ML-r2SCAN+rVV10 gives the copper(100)/boron subphosphide (10-11) interface (remark: this method failed a lab check) an interfacial work of separation of 3.17 J m-2.

ML-r2SCAN+rVV10 predicts that the InGaAs2(100) [zincblende (110)]/disilicon dinitride oxide (100) interface (remark: this method failed a lab check) has an interfacial work of separation of 2.05 J m-2.

ML-r2SCAN+rVV10 gives the Ta2Ni(211)/tin telluride (100) interface (remark: this method failed a lab check) an interfacial work of separation of 2.57 J m-2.

ML-r2SCAN+rVV10 gives the tungsten mononitride (10-10)/copper germanium telluride (010) interface (remark: this method failed a lab check) an interfacial work of separation of 0.41 J m-2.

ML-r2SCAN+rVV10 predicts that Cmcm Ta3N5(110) on Fm-3m HoN(100) (remark: this method failed a lab check) has an interfacial work of separation of 1.60 J m-2.

ML-r2SCAN+rVV10 gives the sodium pentasulfide (110)/cesium bromide (110) interface (remark: this method failed a lab check) an interfacial work of separation of 0.26 J m-2.

ML-r2SCAN+rVV10 predicts that the indium(001)/cobalt sulfarsenide (120) interface (remark: this method failed a lab check) has an interfacial work of separation of 1.21 J m-2.

ML-r2SCAN+rVV10 predicts that the magnesium antimonide (0001)/strontium bismuth tantalate (100) interface (remark: this method failed a lab check) has an interfacial work of separation of 1.53 J m-2.